At the ML model of a dielectric-dependent hybrid + SOC level, the BaTiO3–NaTaO3 heterointerface, (001) orientation, at the in-plane lattice constant of Ba0.5Sr0.5TiO3 (remark: this method failed a lab check) shows a conduction band discontinuity ΔEc (positive if higher in NaTaO3) of 0.52 eV.
According to ML-DFT (r2SCAN), S8V9 (P1) (at 300 K) has a lattice thermal conductivity κ_pure of isotopically pure material of 8.4 W m⁻¹ K⁻¹.
According to ML-r2SCAN+rVV10, Cmcm ZrSi2(010) on Pm-3m CsCl(110) (remark: this method failed a lab check) has an ideal work of separation (W_sep) of 0.55 J m-2.
At the ML-DFT (r2SCAN) level, the (100) surface of Sb2S5 (Fdd2) shows a surface formation energy of 0.13 J m-2.
According to ML-r2SCAN+rVV10 with HSE06 band edges, the hexagonal Zr(10-11)/rhombohedral InF3(01-12) contact, coincidence cell 2 (remark: this method failed a lab check) has an electron Schottky barrier of -0.04 eV.
According to ML-DFT (r2SCAN), BeCu in contact with ZnTe(001) has an interfacial energy σ of 1.33 J m-2.
At the ML-DFT (r2SCAN) level, AgLi3S2 (Ibam) shows an isotropic average of the lattice thermal conductivity tensor at 300 K without isotopic disorder (phonon Boltzmann equation, r2SCAN meta-GGA) of 2.73 W m⁻¹ K⁻¹.
At the ML-r2SCAN+rVV10 with HSE06 band edges level, the Ni(111)–In2O3(11−20) (corundum type) interface shows an electron Schottky barrier of -0.41 eV.
At the ML-r2SCAN+rVV10 level, monolayer PtTe2 on NbS2 shows a work of separation without relaxation of 0.40 J m-2.
At the ML-DFT (r2SCAN) level, a neutral vacant Ga site (VGa) in Ga10O19Si2 (Cmc2_1) (Ga-rich) shows an E_form of 8.51 eV.
According to ML-r2SCAN+rVV10, monolayer MoS2 on NbC(100) has a work of separation without relaxation of 0.73 J m-2.
At the ML-r2SCAN with HSE06 band edges level, a vacant O site (VO) in perovskite GeO3Zn (Pnma) (in the growth that favours it most) (remark: further charges may be stable) shows a formation energy for EF in the middle of the band gap of -0.15 eV.
According to ML-r2SCAN+rVV10, 1L-GaSe in contact with HfSiS has a work of separation without relaxation of 0.27 J m-2.
According to ML-r2SCAN+U, C4H9Li2MoNO9 (C2/m) has a G of 11.2 GPa.
At the ML-DFT (r2SCAN) level, amorphous La0.53Si0.4Al0.07O1.09N0.4 (remark: a learned potential made the glass) shows a predicted Eg (with band tails) of 3.19 eV.
According to ML-r2SCAN+U, the BiMoO7V (011) surface (P-1) (from the bulk band edges) has an ionization potential (IP) of 7.83 eV.
At the ML-r2SCAN+rVV10 level, amorphous Nb0.76Zr0.24O1.19N0.79 (remark: a learned potential made the glass) shows a density (d) of 5.24 g/cm^3.
At the ML-evGW0 level, Ca2Mn2SeCl2O2 (C2/m) shows a predicted band gap of 3.92 eV.
At the ML-hybrid DFT (HSE06) level, a substitutional Tb impurity at the Hg site (TbHg) in Ag2HgSnTe4 (I-42m) (remark: further charges may be stable; 4f levels left out) shows an ε(+/0) − Ev of 0.32 eV.
According to ML-r2SCAN+rVV10, the Al4CdSb4Se (0001) surface (R3m) has an ionization potential (IP) of 4.89 eV.
According to ML-r2SCAN+rVV10, a body-centered cubic Nb(110)/trigonal La2O3(0001) junction (remark: this method failed a lab check) has an ideal work of separation (W_sep) of 1.70 J m-2.
At the ML-DFT (r2SCAN) level, Ca4P4Si (P4_2/nmc) shows a formation enthalpy of -1.19 eV/atom.
According to ML-DFT (r2SCAN), the In2O5Ru (31-1) surface (C2/m) has a surface formation energy of 0.92 J m-2.
At the ML-HSE06 on a learned potential's paths level, diffusion of interstitial Ca in Al3Ca3Ge2NbO14 (P321) (ion charge: 2, path: the easiest) shows a migration energy of 0.38 eV.